ML-r2SCAN gives CaSnF6 [P312] (at 300 K) a median free path (heat carriers) of 8 nm.
ML-r2SCAN predicts that RbSrLa(PO4)2 [P64, No. 172] (temperature: 300 K) has a median free path (heat carriers) of 18 nm.